Surrogate-model predictions

When a complex of Nb incorporated on the B sublattice and a Cu interstitial (Nb_B–Cu_i) in c-boron arsenide is calculated with ML-DFT-HSE06 (remark: shallow levels aren't counted), the double donor level (+2/+1) above Ev is 0.5 eV.

When a complex of P incorporated on the Al sublattice and P incorporated on the Al sublattice (P_Al–P_Al) in rhombohedral lanthanum aluminate (R-3c) is calculated with ML-DFT-HSE06 (remark: shallow levels aren't counted), the transition level (+4/+2) above Ev is 4.06 eV.

When a complex of Li incorporated on the Si sublattice and Mg incorporated on the C sublattice (Li_Si–Mg_C) in 4H-silicon carbide (P63mc) is calculated with ML-predicted DFT-HSE06 (remark: shallow levels aren't counted), the double acceptor level (−1/−2) above Ev is 2.34 eV.

When a complex of Al incorporated on the Y sublattice and Sc incorporated on the Y sublattice (Al_Y–Sc_Y) in C-type yttrium oxide is calculated with ML-predicted DFT-HSE06 (remark: shallow levels aren't counted), the acceptor level (0/−1) above Ev is 5.31 eV.

We ran ML-DFT-HSE06 on a complex of a rhenium-for-tin substitution and a tantalum-for-tin substitution in rutile SnO₂ (remark: shallow levels aren't counted) and found that its triple donor level (+3/+2) above Ev is 1.9 eV.

We ran ML-estimated DFT-HSE06 on interstitial Cl next to interstitial Mn in C (Fd-3m) (remark: shallow levels aren't counted) and found that its donor level (+1/0) above Ev is 3.56 eV.

When a complex of Ti incorporated on the Hf sublattice and a Fe interstitial (Ti_Hf–Fe_i) in monoclinic ordered Hf0.5Zr0.5O2 (Pc) (an ordered alloy) is calculated with ML-predicted DFT-HSE06 (remark: shallow levels aren't counted), the double acceptor level (−1/−2) above Ev is 4.94 eV.

When a complex of C incorporated on the N sublattice and C incorporated on the Si sublattice (C_N–C_Si) in beta-silicon nitride (P63/m) is calculated with ML-DFT-HSE06 (remark: shallow levels aren't counted), the donor level (+1/0) above Ev is 1.88 eV.